Within ML-DFT (r2SCAN), hexagonal AlHfMg2B8 (P6/mmm) is found to have a formation energy of -0.38 eV per atom.
Within ML-r2SCAN+U, NiRh3V2(PO4)6 (R3) is found to have a formation energy of -2.08 eV per atom.
Within ML-DFT (r2SCAN), rhombohedral Cu5BPd12Se8 (R3m) is found to have a formation energy of -0.21 eV per atom.
Within ML-DFT (r2SCAN), orthorhombic Mn2Nb3Si3 (Cmcm) is found to have a formation energy of -0.58 eV per atom.